Estimates from a network trained on simulations for possibly hypothetical materials (not calculations)

Co2 Pt3 V3 [Pmmm] / ML-DFT (r2SCAN) / plasma frequency 3.3 eV
Au4 Ga2 La1 [P4₂/mnm] / ML-DFT (r2SCAN) / energy of formation -0.6 eV/atom
Pt2 Sc1 Zn3 [P6/mmm], (101̄0) facet / ML-DFT (PBEsol) / work function 4.0 eV
Au2 Mg1 O4 Sb1 [C2/c] / ML-hybrid DFT (HSE06) / energy of formation -1.2 eV/atom
In3Te2S2 [R-3m] / ML-rev-vdW-DF2 / estimated band gap 0.0 eV
As1 Se4 Tb1 [I4₁/acd], (110) facet, from the bulk band edges / ML-hybrid DFT (HSE06) (remark: 4f levels left out) / ionization energy 6.5 eV
K2Te3O4 [Immm] / ML-DFT (r2SCAN) / mean electron mass 0.6 m_e
ZrGeTe3 [Pnma] / ML-DFT (r2SCAN) / estimated band gap 0.3 eV